Estimated by a model fitted to DFT

When a complex of Sb replacing a Zr atom and substitutional Sr on the Zr sublattice in monoclinic ZrO2 is calculated with ML-estimated HSE06 (remark: shallow levels aren't counted), the E_C − ε(+2/+1) is 4.81 eV.
When H at an interstitial site and interstitial Fe on neighbouring sites in crystalline InGaZnO4, with Ga and Zn ordered in rows is calculated with surrogate HSE06 (remark: shallow levels aren't counted), the charge transition level (+3/+2) below the conduction band minimum is 1.61 eV.
When the In_Ge-In_Ge pair in quartz-type GeO2 is calculated with estimated HSE06 (remark: shallow levels aren't counted), the CBM-referenced depth of ε(0/-1) is 4 eV.
We ran surrogate HSE06 on N at an interstitial site as a nearest neighbour of the Sc-on-Ga substitution in β-Ga2O3 (remark: shallow levels aren't counted) and found that its +2/+1 transition level relative to the CBM (downward) is 2.91 eV.
We ran ML-estimated HSE06 on a single N interstitial and the Hf vacancy side by side in monoclinic HfO2 (remark: shallow levels aren't counted) and found that its charge transition level (+3/+1) below the conduction band minimum is 4.76 eV.
We ran ML-predicted HSE06 on tellurium at a silicon site beside chlorine replacing a carbon atom in 4H-SiC in P63mc (remark: shallow levels aren't counted) and found that its charge transition level (+4/+3) below the conduction band minimum is 2.82 eV.
When the first-neighbour pair formed by Cd occupying one Si site and a single Ge atom replacing Si in quartz (SiO2) in P3221 is calculated with surrogate HSE06 (remark: shallow levels aren't counted), the depth of the -1/-2 level below the CBM is 4.83 eV.
When a N interstitial beside a Cr interstitial in wurtzite GaN is calculated with surrogate HSE06 (remark: shallow levels aren't counted), the transition level below conduction band (+1/0) is 0.73 eV.
When C on S's site next to Lu on W's site in 2H-WS2 in P63/mmc is calculated with ML-predicted HSE06 (remark: shallow levels aren't counted), the -1/-2 thermodynamic level below the CBM is 0.22 eV.
We ran surrogate HSE06 on the first-neighbour pair formed by one Cl atom in an interstitial position and Li at an interstitial site in zinc-blende InP (remark: shallow levels aren't counted) and found that its E_C − ε(+2/0) is 0.84 eV.